Machine-learning estimates, not calculations

ML-HSE06 predicts that the N_O-Cu_i pair in α-quartz SiO2 has a binding energy of the complex formed via N_O(0) + Cu_i(+2) → N_O–Cu_i(+2) of 0.68 eV. estimated HSE06 predicts that substitutional Na on the Sr sublattice next to a Fe_i interstitial in tetragonal SrTiO3 (remark: shallow levels aren't counted) has a +2/+1 ionization level above the VBM of 1.33 eV. surrogate HSE06 gives Nb on Si's site next to O on N's site in beta-Si3N4 (P63/m) a binding energy of the +1 complex of 0.63 eV. surrogate r2SCAN predicts that the Cl_O-V_O pair in charge state +3 in rock-salt MgO has a rate-limiting migration barrier of 2.33 eV.